BeSi3/a-ZrO2 | ML-DFT (r2SCAN) (remark: a learned potential made the glass) | unrelaxed work of separation 2.58 J/m²
Be3Zn/a-HfO2, interfacial oxygen 4.5 nm⁻² | ML-DFT (r2SCAN) (remark: a learned potential made the glass) | unrelaxed work of separation 3.78 J/m²
Ru3Ga/a-ZrO2 | ML-DFT (r2SCAN) (remark: a learned potential made the glass) | unrelaxed work of separation 1.59 J/m²
crystalline Nb3HfN4/a-ZrO2, interfacial oxygen 4.5 nm⁻² | ML-DFT (r2SCAN) (remark: a learned potential made the glass) | unrelaxed work of separation 4.82 J/m²